According to ML-r²SCAN+rVV10, RuGaAl3CaSr2 (Imm2) has a highest plasma frequency of 3.40 eV. At the ML-DFT (r2SCAN) level, NiSc2Ge2 (C2/m) shows a highest plasma frequency of 3.01 eV. At the ML-DFT (r2SCAN) level, Pt3Rh2Fe3 (Immm) shows a highest plasma frequency of 4.94 eV. According to ML-DFT (r2SCAN), Pd4La3Ge2 (C2/m) has a highest plasma frequency of 3.43 eV.